Estimates for ideal, clean interfaces

compound  functional  remark  work of separation [J m-2]
orthorhombic LaInO3(100)/rhombohedral CaCN2(11-20) stack  ML-predicted r²SCAN+rVV10  -  1.27
rock-salt LiF(100)/rhombohedral MgAl2Se4(0001) stack  ML-predicted r²SCAN+rVV10  -  0.22
Mo(110) on CaMoO4(001) (scheelite structure)  ML-predicted r²SCAN+rVV10  this method failed a lab check: a work of adhesion's change between two substrates  1.75
D03 LaMg3(110)/tetragonal Fe2B(001) stack  ML-predicted r²SCAN+rVV10  -  2.69
I41/amd ZrSiO4(100) on Pm-3m RbCaF3(110)  ML-predicted r²SCAN+rVV10  -  1.64
I41/a ZrGeO4(001) on Pca21 ZrO2(100)  ML-predicted r²SCAN+rVV10  -  2.26
cubic NiAl(110)/hexagonal Hf5Al3N(0001) stack  ML-predicted r²SCAN+rVV10  -  3.25
R3m CsGeI3(11-20) on Fm-3m MgS(100)  ML-predicted r²SCAN+rVV10  -  0.2
rhombohedral CdCN2(01-12)/stannite Ag2ZnSnS4(001) stack  ML-predicted r²SCAN+rVV10  -  0.52
bcc V(100)/monoclinic TiO(201) stack  ML-predicted r²SCAN+rVV10  -  3.58
rhombohedral Ni3S2(10-11)/cubic Cu3Au(100) stack  ML-predicted r²SCAN+rVV10  -  2.24
I4/mmm NbGa3(001) on P63mc MgTe(11-20)  ML-predicted r²SCAN+rVV10  this method failed a lab check: work of separation  0.98
B27-TiB(101)/cubic Ca(110) stack  ML-predicted r²SCAN+rVV10  -  2.26
Fd-3m YNi2(111) on Pm-3m PdCu3(111)  ML-predicted r²SCAN+rVV10  -  3.37
hexagonal AuSn(10-10)/monoclinic Nb6C5(11-1) stack  ML-predicted r²SCAN+rVV10  -  2.42
P42/mnm MoO2(001) on Pcca BiGaO3(100)  ML-predicted r²SCAN+rVV10  this method failed a lab check: work of separation  1.86
D03 Fe3Al(100)/hexagonal PdTe(10-10) stack  ML-predicted r²SCAN+rVV10  -  2.59
hexagonal MoTe2(0001)/tetragonal AcOCl(001) stack  ML-predicted r²SCAN+rVV10  -  0.23
Fm-3m ThP(100) on F-43m AlAs(110)  ML-predicted r²SCAN+rVV10  this method failed a lab check: work of separation  0.85
trigonal SnSe2(0001)/orthorhombic Pb3O4(100) stack  ML-predicted r²SCAN+rVV10  -  0.24
P-3m1 Sb2Te(0001) on C2/c YNbO4(22-1)  ML-predicted r²SCAN+rVV10  this method failed a lab check: work of separation  0.4
orthorhombic PtGe(101)/orthorhombic W2C(101) stack  ML-predicted r²SCAN+rVV10  -  3.65
bcc Cr(100)/rhombohedral KErS2(0001) stack  ML-predicted r²SCAN+rVV10  this method failed a lab check: work of separation  0.27
Sr(001) on Re-ended ReB2(0001) (rhenium diboride structure)  ML-predicted r²SCAN+rVV10  this method has passed no lab check, and failed one on pairs that react  1.91
cubic MgPd(100)/cubic NiMnSb(110) stack  ML-predicted r²SCAN+rVV10  -  2.61
R-3c Al2O3(0001) on P63mc ZnO(10-10)  ML-predicted r²SCAN+rVV10  -  1.71
monoclinic ZrO2(110)/rock-salt CdO(100) stack  ML-predicted r²SCAN+rVV10  -  1.38
I41md NbP(101) on P63/mmc Hf3Al3C5(0001)  ML-predicted r²SCAN+rVV10  -  2.98
Fdd2 Y3Ge5(010) on I4/mmm MoSi2(101)  ML-predicted r²SCAN+rVV10  -  2.27
tetragonal TiSb2(101)/NaCl-type NdSb(100) stack  ML-predicted r²SCAN+rVV10  -  1.13
rhombohedral Bi3Se4(0001)/trigonal MgI2(0001) stack  ML-predicted r²SCAN+rVV10  this method failed a lab check: work of separation  0.25
bcc Mo(100)/tetragonal AlInP2(100) [zincblende (110)] stack  ML-predicted r²SCAN+rVV10  this method failed a lab check: work of separation  3.61